Surrogate-model predictions

Calculations on interstitial Te atoms carrying total charge +6 in YOF (rhombohedral) with ML-predicted HSE06 yield a migration barrier of 2.98 eV.
With ML-HSE06, we obtain for the Hf_In-Sc_In pair in bixbyite In2O3 (Ia-3) a binding energy (positive if they attract) (Hf_In(+1) + Sc_In(+1) → Hf_In–Sc_In(+2)) of -0.15 eV.
Calculations on Be on Ti's site next to interstitial N in anatase TiO2 (I41/amd) with ML-estimated HSE06 (remark: shallow levels aren't counted) yield a +3/+1 level relative to the VBM of 1.92 eV.
Calculations on the F_O-Ti_Si pair in ZrSiO4 (I41/amd) with ML-estimated HSE06 (remark: shallow levels aren't counted) yield a ε(-1/-2) referenced to the valence band edge of 5.82 eV.
Calculations on the Y_Be-V_Be pair, q = -1 in BeO (wurtzite) with estimated r2SCAN yield a diffusion barrier of 2.48 eV.
With ML-estimated HSE06, we obtain for H at an interstitial site and the P_Si substitutional defect side by side in silicon a binding energy in the neutral charge state of 1.45 eV.
With ML-HSE06, we obtain for interstitial Al diffusion in ZnS (F-43m) (zinc-blende, charge +3) a long-range migration barrier of 1.57 eV.
With estimated HSE06, we obtain for gallium substituting for aluminum beside arsenic replacing an aluminum atom in α-Al2O3 a binding energy for As_Al(-2) + Ga_Al(-2) → As_Al–Ga_Al(-4) of -0.56 eV.